Estimated by a model fitted to DFT

| crystal | space group | case | functional | remark | result |
|---|---|---|---|---|---|
| monoclinic HfO2 | - | one Lu atom in place of a host Hf atom directly beside Fe at an interstitial site | surrogate HSE06 | shallow levels aren't counted | energy of the +1/0 transition above the valence band top 2.6 eV |
| hexagonal BN | - | I on N's site next to Nb on B's site | surrogate HSE06 | - | Fermi-level-dependent binding energy at mid-gap 1.89 eV |
| TiN | Fm-3m | Cl_Ti + V_Ti complex, rock-salt | surrogate r2SCAN | - | migration barrier 3.92 eV |
| crystalline InGaZnO4, with Ga and Zn ordered in rows | - | B on Ga's site next to Zn on Ga's site | ML-predicted HSE06 | - | binding energy for B_Ga(0) + Zn_Ga(0) → B_Ga–Zn_Ga(0) 0.38 eV |
| α-quartz SiO2 | - | Li_Si-Zn_Si pair | ML-predicted HSE06 | - | complex binding energy for total charge 0 3.36 eV |
| zinc-blende GaAs | - | nearest-neighbor pair of tin at a gallium site and substitutional fluorine on the arsenic sublattice | estimated HSE06 | - | pair binding energy for a Fermi level at the valence band's top -0.6 eV |
| germanium | - | nearest-neighbour configuration of a single Cr atom replacing Ge and the Ge interstitial | ML-predicted HSE06 | - | association energy for Cr_Ge(0) + Ge_i(+2) → Cr_Ge–Ge_i(+2) 0.86 eV |
| bulk 2H-WS2 | - | O on S's site next to P on S's site | ML-estimated HSE06 | shallow levels aren't counted | ε(0/-1) − E_V 0.12 eV |
| silicon | - | Ag substituting for Si paired with S at a site normally held by Si at nearest-neighbour distance | ML-estimated HSE06 | shallow levels aren't counted | +1/0 charge-state transition energy above the VBM 0.41 eV |
| cubic InP | F-43m | Hf on the In sublattice in the first coordination shell of substitutional C on the P site | ML-estimated HSE06 | - | stabilization energy of the pair in C_P(-1) + Hf_In(+1) → C_P–Hf_In(0) 0.42 eV |
| ZrO2 | P21/c | +1 state of Co in interstitial configuration, monoclinic | ML-predicted r2SCAN | - | migration barrier 2.81 eV |
| C | - | 0 state of diffusing Fe interstitials, diamond-cubic | ML-estimated r2SCAN | - | activation energy for migration 1.43 eV |